Surrogate-model predictions

## palladium (100)/BaMg2As2 (10-11) stack
ML-predicted r²SCAN+rVV10 results
remark: this method failed a lab check: work of separation
work of separation: 1.95 J/m²

## Y2BiO2 (101)/titanium aluminide (110) stack
ML-predicted r²SCAN+rVV10 results
work of separation: 1.47 J/m²